Machine-learning estimates, not calculations

formula	method	remark	work of interfacial separation [J/m^2]
Ti$_{5}$Te$_{4}$(100) [I4/m]/ThNi$_{2}$(10$\bar{1}$0) [P6/mmm] junction	ML-estimated r²SCAN+rVV10	-	2.05
TiC(100) [Fm$\bar{3}$m]/HfO$_{2}$(110) [Fm$\bar{3}$m] junction	ML-estimated r²SCAN+rVV10	this method failed a lab check: work of separation	1.24